Estimates, from a fitted model

For each compound: ML-estimated work function [electronvolts]; ML-estimated Debye temperature [K]; ML-estimated atomic volume [Å³]; ML-estimated melting point [kelvin]
Sc2Be12Mo is 4.3 810 10.33 1800
Sn5Te6 is 4.8 180 31.7 870
K2MgGe is 2.3 230 34.2 930
Cu6P4S9 is 5.1 290 18.34 900
Ba2PdC2 is 2.2 190 24.4 1300
Eu0.41Pr0.59B6 is 2.9 650 10.24 2700
Nb5S8 is 5.1 350 17.81 1700
La0.92Ce0.08Te3 is 4.7 180 31.7 1400